Machine-learning estimates, not calculations

compound  method  remark  work of separation [J m⁻²]
Fm-3m PtIn2 (111) on a P6_3/mmc TaS2 (0001) substrate  ML-estimated r2SCAN+rVV10  -  1.01
P6_3/mmc Ti2AlN (0001) on a P4_2/mnm FeGa3 (111) substrate  ML-estimated r2SCAN+rVV10  this method failed a lab check: work of separation  3.81